The following values are all machine-learning estimates of the named functional's results, rather than calculations or measurements. Some random noise has been added.

Entry for the Pt(001)/rock salt-type KCl(110) boundary decorated with C at 2.2 atoms per nm² (remark: this method failed a lab check: a work of adhesion's change between two substrates): ML-r2SCAN+rVV10 work of separation after relaxation = 0.5 J/m².
Checked the ML-r2SCAN film-substrate work of separation (including relaxation, with the impurity remaining on the surface where it is more stable) for the Pt3Sn(111)/fluorite-type CaF2(111) interface with 5.6 atoms/nm² of H (remark: not checked against measurements) and got 0.23 J/m².
The relaxed adhesion energy (work per area to split the interface, minimized over which surface keeps the impurity) for the Ag(111)/baddeleyite-type ZrO2(-111) boundary decorated with F at a coverage of 1/3 ML (remark: this method failed a lab check: a work of adhesion's change between two substrates), according to ML-r2SCAN+rVV10, is about 1.18 J/m².
Turning to the Ag(111)/molybdenum disilicide-type MoSi2(001) interface with B at an areal density of 9.8 nm^-2 (remark: this method has passed no lab check, and failed one on pairs that react), the ML-r2SCAN+rVV10 interfacial work of separation (both surfaces relaxed, impurity retained by the one that binds it more strongly) amounts to 1.7 J/m2.
With the ML-r2SCAN functional, the work of separation (relaxed separated slabs minus the joined interface, per unit area, with the impurity on its preferred side) for the Mo(110)/Si-ended CoSi(111) (FeSi structure) interface after the addition of 8.0 N atoms per square nanometre (remark: not checked against measurements) works out to about 2.43 J/m2.
[ML-r2SCAN] The relaxed adhesion energy (work per area to split the interface, minimized over which surface keeps the impurity) for the interface between In(101) and rock salt-type TiN(110) containing O at 11.2 atoms per nm² (remark: not checked against measurements) is 1.4 J/m2.
The ML-r2SCAN relaxed work of separation for Pt(111) deposited over an amount of B equivalent to 0.89 ML on Li2O(111) (antifluorite structure) (remark: not checked against measurements) is about 1.2 J/m².
System: the Li(110)/HfC(110) (rock salt structure) boundary decorated with O at an areal density of 12.1 nm^-2 (remark: not checked against measurements); functional: ML-r2SCAN; relaxed work of separation (impurity left on the energetically preferred surface): about 1.6 J/m2.
At the ML-r2SCAN+rVV10 level, the work of separation (relaxed, with the impurity staying on whichever surface gives the lower energy) for the Ti(0001)/bismite-type Bi2O3(-101) junction incorporating 1.07 ML of B (remark: this method failed a lab check: a work of adhesion's change between two substrates) is about 2.8 J/m².
Going by ML-r2SCAN, the work of separation for Ca(001)/WC-ended W2C(110) (ζ-Fe2N structure) with a sheet density of 8.4e14 S atoms per cm² between film and substrate (remark: not checked against measurements) should be 1.2 J/m².
If ML-r2SCAN+rVV10 is used for NiSi(210) (MnP structure) coated with Bi(0001), with 2.1e14 atoms/cm² of O at the boundary (remark: this method has passed no lab check, and failed one on pairs that react), the resulting relaxed separation work (lower of the values for leaving the impurity on the film or on the substrate) is 1.2 J/m².
In this work, the work of separation for CuAu(101)/SiC(10-10) (4H structure) with a sheet density of 4.0e14 N atoms per cm² between film and substrate (remark: not checked against measurements) at the ML-r2SCAN level is 1.1 J/m2.
Turning to the Al(111)/antifluorite-type Li2O(111) junction incorporating 3.2 atoms of C per square nanometre (remark: this method failed a lab check: a work of adhesion's change between two substrates), the ML-r2SCAN+rVV10 relaxed separation work amounts to about 0.77 J/m2.
For the Pb(001)/molybdenum disilicide-type WSi2(110) junction incorporating an amount of B equivalent to 1/3 ML (remark: not checked against measurements), the relaxed separation work expected from ML-r2SCAN is about 1.23 J/m2.
We report the ML-r2SCAN interfacial work of separation (both surfaces relaxed, impurity retained by the one that binds it more strongly) for an interface holding 3.7 atoms of Cl per square nanometre between Cu(111) and corundum-type Al2O3(11-20) (remark: not checked against measurements) as 0.2 J/m2.
